Estimates for ideal, clean interfaces

crystal & method & ideal work of separation (W$_{sep}$) [J m⁻²] \\
\hline
I4/mmm TaNi2(110) on P42/mnm IrO2(110) & ML-estimated r2SCAN+rVV10 & 3.9 \\
P63/mcm Y5Ge3(10-10) on Fd-3m LaRh2(110) & ML-estimated r2SCAN+rVV10 & 3.1 \\